Task: estimate the ML-r2SCAN meta-GGA result for Li4AgAu5 in P4/mmm.
Answer: interband ε_2 at 2 eV 8

Task: estimate the ML-r2SCAN meta-GGA result for Sr2AuGa3 in Fmmm.
Answer: λ × ρ_0 19 ×10⁻¹⁶ Ω m²

Q: What does ML-r2SCAN meta-GGA give for Ti12Al2Ga9Ag in Pmc21, #26?
A: The bare conduction-electron plasma energy E_p is 2.3 eV.

Q: What does ML-r2SCAN meta-GGA give for La2Cu2O5 in Pbam, #55 (at 300 kelvin)?
A: The heat capacity at constant volume (C_v) is 2.8 MJ/(m³ K).